Machine-learning estimates, not calculations

| Formula | Symmetry | System | Functional | Remark | Result |
|---|---|---|---|---|---|
| ZnTe | F-43m | migration of interstitial Cr, zinc-blende, charge +1 | ML-predicted HSE06 | - | migration barrier 0.53 eV |
| theta-Al2O3 | C2/m | Cu interstitial adjacent to one H atom in an interstitial position | estimated HSE06 | - | binding energy evaluated at mid-gap -0.26 eV |
| Ge-I | - | nearest-neighbour configuration of Re at a site normally held by Ge and Si occupying one Ge site | ML-predicted HSE06 | shallow levels aren't counted | ε(+1/0) referenced to the valence band edge 0.69 eV |
| polar orthorhombic HfO2 | - | Br on O's site next to Sc on Hf's site | estimated HSE06 | - | neutral complex dissociation energy 5.3 eV |